Surrogate-model predictions

ML-r²SCAN+rVV10 run on Mg(0001) on ZrO2(001) (tetragonal zirconia structure) (remark: this method failed a lab check: a work of adhesion's change between two substrates) finished: interface separation energy = 0.98 J/m^2
ML-r²SCAN+rVV10 run on ZnSiAs2(101) [I-42d] covered by InP(110) [F-43m] finished: work of separation per unit area = 0.93 J/m^2
ML-r²SCAN+rVV10 run on BaTiO3(100) [P4mm] covered by V3Ge(110) [Pm-3n] (remark: this method failed a lab check: work of separation) finished: work of separation per unit area = 3.3 J/m^2
ML-r²SCAN+rVV10 run on CuBS2(101) [I-42d] covered by K2SnCl6(100) [Fm-3m] finished: work of separation per unit area = 0.38 J/m^2
ML-r²SCAN+rVV10 run on Cmcm BaPd(010) on P63/mmc PtSn(10-11) finished: work of separation per unit area = 1.76 J/m^2
ML-r²SCAN+rVV10 run on Mo3B2(110) [P4/mbm] covered by In(001) [I4/mmm] finished: work of separation per unit area = 2.96 J/m^2
ML-r²SCAN+rVV10 run on Mo(111) [Im-3m] covered by As(0001) [R-3m] finished: work of separation per unit area = 2.87 J/m^2
ML-r²SCAN+rVV10 run on BaZrO3(110) [Pm-3m] covered by K3AuO(110) [Pm-3m] finished: work of separation per unit area = 0.62 J/m^2
ML-r²SCAN+rVV10 run on YFeO3(110) [Pnma] covered by ZrMo2(111) [Fd-3m] (remark: this method failed a lab check: work of separation) finished: work of separation per unit area = 3.5 J/m^2
ML-r²SCAN+rVV10 run on Cu6Sn5(001) [C2/c] covered by TmMg(100) [Pm-3m] finished: work of separation per unit area = 2.92 J/m^2
ML-r²SCAN+rVV10 run on Be(10-11) [P63/mmc] covered by Ir(110) [Fm-3m] finished: work of separation per unit area = 5.27 J/m^2
ML-r²SCAN+rVV10 run on Ba4Sb2O(001) [I4/mmm] covered by Al(111) [Fm-3m] (remark: this method failed a lab check: work of separation) finished: work of separation per unit area = 0.94 J/m^2
ML-r²SCAN+rVV10 run on Ce(111) deposited on Ti2N(110) (remark: this method has passed no lab check, and failed one on pairs that react) finished: interface separation energy = 2.89 J/m^2
ML-r²SCAN+rVV10 run on PbTi3O7(001) [P21/m] covered by YI3(0001) [R-3] finished: work of separation per unit area = 0.27 J/m^2
ML-r²SCAN+rVV10 run on Cmcm YSi(010) on P-3m1 ZrS2(0001) (remark: this method failed a lab check: work of separation) finished: work of separation per unit area = 1.68 J/m^2
ML-r²SCAN+rVV10 run on Nb2B3(010) [Cmcm] covered by NbRh3(110) [Pm-3m] finished: work of separation per unit area = 5.02 J/m^2
ML-r²SCAN+rVV10 run on Ce(001) on Sr2TiO4(001) (K2NiF4 structure) (remark: this method failed a lab check: a work of adhesion's change between two substrates) finished: interface separation energy = 1.48 J/m^2
ML-r²SCAN+rVV10 run on CoAl(110) on ScB2(10−11) (aluminium diboride structure) (remark: this method has passed no lab check, and failed one on pairs that react) finished: interface separation energy = 3.37 J/m^2
ML-r²SCAN+rVV10 run on Ga(010) deposited on rutile-type GeO2(101) (remark: this method failed a lab check: a work of adhesion's change between two substrates) finished: interface separation energy = 1.74 J/m^2
ML-r²SCAN+rVV10 run on ThNi2(10-10) [P6/mmm] covered by NbN(100) [Fm-3m] finished: work of separation per unit area = 2.9 J/m^2
ML-r²SCAN+rVV10 run on RbDyO2(10-14) [R-3m] covered by LuMg(110) [Pm-3m] (remark: this method failed a lab check: work of separation) finished: work of separation per unit area = 1.39 J/m^2
ML-r²SCAN+rVV10 run on Cmcm HfGe2(021) on Fm-3m Xe(111) (remark: this method failed a lab check: work of separation) finished: work of separation per unit area = 0.23 J/m^2
ML-r²SCAN+rVV10 run on NbSe2(0001) [P63/mmc] covered by YGe3(001) [Cmcm] finished: work of separation per unit area = 0.84 J/m^2
ML-r²SCAN+rVV10 run on Pnma Co2Si(100) on Cmcm DyCl3(021) (remark: this method failed a lab check: work of separation) finished: work of separation per unit area = 1.03 J/m^2
ML-r²SCAN+rVV10 run on YPt3(110) [Pm-3m] covered by In(101) [I4/mmm] finished: work of separation per unit area = 3.42 J/m^2
ML-r²SCAN+rVV10 run on K3AuO(100) [Pm-3m] covered by ScB12(100) [Fm-3m] (remark: this method failed a lab check: work of separation) finished: work of separation per unit area = 1.13 J/m^2
ML-r²SCAN+rVV10 run on Fm-3m Pd(110) on P63/mmc Co(10-11) finished: work of separation per unit area = 3.43 J/m^2
ML-r²SCAN+rVV10 run on NaInSe2(11-20) [R-3m] covered by CdSnP2(110) [I-42d] finished: work of separation per unit area = 0.98 J/m^2
ML-r²SCAN+rVV10 run on CuAlSe2(101) [I-42d] covered by ScSi(111) [Cmcm] (remark: this method failed a lab check: work of separation) finished: work of separation per unit area = 1.11 J/m^2
ML-r²SCAN+rVV10 run on Ir3Si(101) [I4/mcm] covered by MoO2(100) [P42/mnm] finished: work of separation per unit area = 2.11 J/m^2
ML-r²SCAN+rVV10 run on BaMg2Bi2(0001) [P-3m1] covered by Y5Si3(0001) [P63/mcm] (remark: this method failed a lab check: work of separation) finished: work of separation per unit area = 2.16 J/m^2
ML-r²SCAN+rVV10 run on WSe2(0001) [P63/mmc] covered by Cs(111) [Im-3m] (remark: this method failed a lab check: work of separation) finished: work of separation per unit area = 0.46 J/m^2